Room-temperature ML-estimated room-temperature thermal conductivity of Al2Rh2S3O15: 4.92 W/(m K)

Just to confirm, the room-temperature ML-estimated room-temperature thermal conductivity of K2CaV4O12 is 1.88 W/(m K).

Panel (b): Ba3GaSb3, room-temperature ML-estimated thermal conductivity 0.67 W/(m K).

Chapter 3 focuses on La2Yb2Er2Si6O21, with an ML-estimated thermal conductivity k of 3.74 W/m·K.

ML-estimated thermal conductivity [CoAs2Pb2O7] = 1.44 W/(m K)

Sc2Cs2HgSnSe7    ML-estimated thermal conductivity    0.91 W/mK

So the ML-estimated thermal conductivity k of Dy2Se4O11 is 0.88 W m⁻¹ K⁻¹.

EuBa2Sb2 (space group P-3m1) -> ML-estimated thermal conductivity: 1.4 W/m·K

Nb2Ta4S13: ML-estimated heat conductivity = 6.6 W m⁻¹ K⁻¹

pretty sure the ML-estimated thermal conductivity λ of LiClF4 is 0.0059 W/(cm K)